Rough figures, taken from calculations and perturbed at random

monoclinic HfO2 [P21/c], Y_Hf-F_i pair
functional: approximate HSE06
remark: Y_Hf–F_i can rearrange into a lower defect; F_i can rearrange into a lower defect
binding energy (positive if they attract) (Y_Hf(-1) + F_i(-1) → Y_Hf–F_i(-2)): 0.65 eV

wurtzite GaN, Fe_Ga-Li_i pair
functional: approximate HSE06
binding energy (Fermi level at the conduction band's bottom): 0.83 eV